The following values are all machine-learning estimates of the named functional's results, rather than calculations or measurements. Some random noise has been added.

Estimated r2SCAN best-site segregation energy for the Lu5Si3/Ge(001) interface with one Nb atom in an interstitial position (remark: an idealized interface): -2.3 eV.
Evaluating the attachment energy (one extra neutral interstitial joining a neutral cluster, positive if bound) for the defect in germanium made by adding one B atom in an interstitial position to the As3V cluster with estimated HSE06 gives about 3.6 eV.
Q: What is the estimated r2SCAN dopant segregation energy (positive if the dopant prefers the semiconductor interior to every interface site) for a single W interstitial at the Si(001) face beneath a layer of ErAs (rock salt) (remark: an idealized interface)? A: about -1.9 eV.
Result for a single Mg atom replacing Si at an interface site in the C49-TiSi2/SiGe(001) stack (remark: an idealized interface), estimated r2SCAN level, segregation energy per atom (most stable interface position minus a position inside the semiconductor): -1.8 eV.
In estimated HSE06, the defect-pair binding energy associated with Ti at a site normally held by Al and F on the As sublattice on neighbouring sites in AlAs (remark: all defects neutral) is about 0.3 eV.
Modelling the first-neighbour pair formed by substitutional Pt on the Ge site and the Be_Ge substitutional defect in SiGe, ordered as zinc blende (the real alloy is random) with estimated HSE06, one finds that the pair binding strength (energy by which the neutral pair lies below its separate neutral constituents) is 0.0 eV.
For Zn substituting for Si where Er3Si5 (AlB2 type with ordered vacancies) meets Si(110) (remark: an idealized interface), the interfacial segregation energy (energy at the preferred interface site, taking the semiconductor interior as zero) at the estimated r2SCAN level of theory is -1.41 eV.
Within the estimated r2SCAN approximation, the impurity-modified work of separation for a layer of Al(001) on a substrate of aluminium diboride-type MgB2(10-11) with B at an areal density of 7.4 nm^-2 sandwiched between them (remark: not checked against measurements) takes the value about 2.0 J/m².
Checked the estimated HSE06 association energy (energy released on pairing, with all species neutral) for the C interstitial adjacent to Se at a site normally held by Ge in Ge and got about 2.2 eV.
The estimated HSE06 value of the pair binding energy (energy of the isolated neutral defects minus that of the neutral pair) for the nearest-neighbour configuration of the Co_Ge substitutional defect and a single Nb interstitial in Ge is 2.52 eV.
In the case of the Ag(111)/Ti-ended Ti2AlC(0001) (211 MAX structure) stack with 1.2e15 atoms/cm² of Cl between the layers (remark: this method has passed no lab check, and failed one on pairs that react), the work of separation from estimated r2SCAN+rVV10 is 0.55 J/m2.
The relaxed work of separation (impurity left on the energetically preferred surface) that estimated r2SCAN+rVV10 assigns to the interface between Co(0001) and N-ended MoN(11-20) (δ-MoN structure) containing O at an areal density of 12.5 nm^-2 (remark: this method has passed no lab check, and failed one on pairs that react) is about 0.7 J/m2.
Note that the estimated r2SCAN segregation energy for one S atom in an interstitial position at the interface that Ge(110) forms with TaC (remark: an idealized interface) is -2.7 eV.
For the best-site segregation energy for Pd at an interstitial site at the interface between WNi4 and Si(001) (remark: an idealized interface), the estimated r2SCAN value is -1.7 eV.
